Note: every value here is a machine-learned estimate of the named method's result; none was calculated or measured. Some random noise has been added.

The relaxed adhesion energy (work per area to split the interface, minimized over which surface keeps the impurity) for the Ni(111)/rutile-structured SnO$_{2}$(100) interface with Cl at 0.71 monolayer coverage (remark: this method failed a lab check: a work of adhesion's change between two substrates), according to ML-estimated r²SCAN+rVV10, is about 0.62 J m-2.
The relaxed film-substrate work of separation that ML-estimated r²SCAN assigns to the Cd(0001)/V-terminated cubic perovskite-structured SrVO$_{3}$(001) interface with 1 ML of Cl (remark: not checked against measurements) is 0.59 J m-2.
Within the ML-estimated r²SCAN+rVV10 approximation, the separation energy per unit area (after relaxation, impurity kept on the side that minimizes the energy) for an overlayer of V(110) on paratellurite-structured TeO$_{2}$(101) with a sheet density of 1.0e15 C atoms per cm² at the buried interface (remark: this method failed a lab check: a work of adhesion's change between two substrates) takes the value about 1.2 J m-2.
Result for the Y(0001)/ZrO$_{2}$(001) (tetragonal zirconia type) boundary decorated with S impurities at 1.3e15 cm⁻² (remark: this method failed a lab check: a work of adhesion's change between two substrates), ML-estimated r²SCAN+rVV10 level, relaxed adhesion energy (work per area to split the interface, minimized over which surface keeps the impurity): 1.3 J m-2.
Density functional theory with ML-estimated r²SCAN puts the separation energy per unit area (after relaxation, impurity kept on the side that minimizes the energy) for Cd(0001) on scheelite-structured BaWO$_{4}$(001) with 7.9 atoms of O per square nanometre trapped beneath the film (remark: not checked against measurements) at 0.55 J m-2.
Result for the interface between CoAl(110) and rhombohedral MoB2-structured MoB$_{2}$(10-14) containing 1.4e15 atoms/cm² of Cl (remark: this method has passed no lab check, and failed one on pairs that react), ML-estimated r²SCAN+rVV10 level, interfacial work of separation (both surfaces relaxed, impurity retained by the one that binds it more strongly): 2.5 J m-2.
Our ML-estimated r²SCAN+rVV10 estimate of the work of separation (relaxed separated slabs minus the joined interface, per unit area, with the impurity on its preferred side) for the Nb(110)/Pb-terminated tetragonal perovskite-structured PbTiO$_{3}$(100) interface after the addition of 1.1e15 Zr atoms per square centimetre (remark: this method failed a lab check: a work of adhesion's change between two substrates) is 3.1 J m-2.
Estimated work of separation (relaxed separated slabs minus the joined interface, per unit area, with the impurity on its preferred side) for Ru(0001)/CuAl2-structured Ni$_{2}$B(101) with 8.6 C atoms per square nanometre between film and substrate (remark: this method has passed no lab check, and failed one on pairs that react) (ML-estimated r²SCAN+rVV10): 4.52 J m-2.
Next is the Ti(0001)/bismite-structured Bi$_{2}$O$_{3}$(-101) interface after the addition of 0.40 ML of Mg (remark: not checked against measurements), where ML-estimated r²SCAN puts the relaxed separation work (lower of the values for leaving the impurity on the film or on the substrate) at 4.5 J m-2.
For B-terminated aluminium diboride-structured TaB$_{2}$(0001) coated with Tl(0001), with Cl at 12.1 atoms per nm² at the boundary (remark: this method has passed no lab check, and failed one on pairs that react), the relaxed separation work expected from ML-estimated r²SCAN+rVV10 is 0.3 J m-2.
For a system consisting of Cd(0001) on rock salt-structured CaO(110) with 8.0e14 atoms/cm² of C between them (remark: this method failed a lab check: a work of adhesion's change between two substrates), the ML-estimated r²SCAN+rVV10 relaxed separation work is 0.55 J m-2.
Based on ML-estimated r²SCAN+rVV10, the relaxed film-substrate work of separation for an interface holding 0.33 ML of Mg between RuAl(110) and rock salt-structured VC(001) (remark: this method has passed no lab check, and failed one on pairs that react) is estimated at 1.62 J m-2.
We consider a film of RuAl(110) on Y-terminated aluminium diboride-structured YB$_{2}$(11-21) with S at 5.6 atoms per nm² at the interface (remark: not checked against measurements), for which the ML-estimated r²SCAN relaxed film-substrate work of separation is 1.3 J m-2.
What does ML-estimated r²SCAN give for the relaxed work of adhesion of an interface holding 0.58 ML of O between Ta(110) and BaO-terminated cubic perovskite-structured BaTiO$_{3}$(001) (remark: not checked against measurements)? about 0.54 J m-2.
The work of separation after relaxation obtained with ML-estimated r²SCAN+rVV10 for Cd(0001) deposited over 2.1 atoms of C per square nanometre on Mo-terminated cubic perovskite-structured SrMoO$_{3}$(001) (remark: this method has passed no lab check, and failed one on pairs that react) is 1.2 J m-2.
